ML estimates for real and hypothetical materials (not first-principles results):

At the ML-r²SCAN+rVV10 with HSE06 band edges level, a film of La<sub>2</sub>O<sub>2</sub>Se(01-11) on SrTiO<sub>3</sub>(100), fit 2 shows a valence band discontinuity ΔE<sub>v</sub> (positive if higher in the film) of 1.42 eV.

According to ML-r²SCAN+rVV10 with HSE06 band edges, a film of ZnSe(110) on trigonal GeO<sub>2</sub>(10-10) has a valence band discontinuity ΔE<sub>v</sub> (positive if higher in the film) of 2.55 eV.